ML-r2SCAN gives the IrSn/CdZnTe2(110) interface a specific interfacial energy of 0.82 J m-2.
an ML model of the study of adsorption in HSE06+D4 (starting from r²SCAN's structures) gives the (10-12) surface of YGa (P-31m) an E_ads of CO (HSE06+D4) of -1.86 eV.